Surrogate-model predictions

## germanium (Ge), Mg-P pair (MgGe–PGe)
ML-estimated HSE06 results
binding energy (Mg(Ge) (q = -2) + P(Ge) (q = +1) -> (Mg(Ge)-P(Ge)) (q = -1), > 0 is attractive): 1.09 eV

## hafnium zirconate (HfZrO4) [Pc], P-Ti pair (PHf–TiZr), ordered alloy
ML-HSE06 results
binding energy (P(Hf) (q = +1) + Ti(Zr) (q = -1) -> (P(Hf)-Ti(Zr)) (q = 0), > 0 is attractive): 0.42 eV

## magnesia (MgO), In-C pair (In(Mg)–C(i))
surrogate HSE06 results
binding energy (In(Mg) (q = +1) + C(i) (q = 0) -> (In(Mg)-C(i)) (q = +1), > 0 is attractive): 0.12 eV

## gallium(III) arsenide (GaAs), B-Na pair (BGa–NaGa)
surrogate HSE06 results
remark: shallow levels aren't counted
(−1/−2) CTL below the CBM: 0.93 eV